Properties predicted by machine learning for known or invented materials

| Compound | Symmetry | Case | Theory | Remark | Result |
|---|---|---|---|---|---|
| V2Cu12P7 | P-6 | - | ML-DFT-r2SCAN | - | plasma frequency 1.36 eV |
| Ca10Zr6Ga2Sb3Pt9 | #69 | - | ML-DFT-r2SCAN | - | estimated band gap 0.00 eV |
| Y4RhBr5 | #12 | - | ML-r2SCAN+rVV10 | - | plasma frequency 1.36 eV |
| amorphous As39Zn21Te40 | - | - | ML-r2SCAN with HSE06's shift | a learned potential made the glass; this method failed a lab check | estimated Tauc gap 0.86 eV |
| InAl4Sb5 | #44 | Co_{In}, Δμ at the growth limit of lowest defect ΔH_f | ML-r2SCAN+rVV10 with HSE06 band edges | further charges may be stable | formation energy with Fermi level in mid gap 1.44 eV |
| europium(II) bromide (EuBr2) | #53 | - | ML-r2SCAN+rVV10 | without LO-TO splitting | top optical phonon 149 cm⁻¹ |
| Ba2La(SiO3)3F | P21/m | - | ML-GW (G0W0@r2SCAN) | - | estimated band gap 8.11 eV |
| Pnma Pt3Ge2(100) on Pna21 MgGeN2(100) | - | - | ML-r2SCAN+rVV10 with HSE06 band edges | this method failed a lab check | electron barrier 2.24 eV |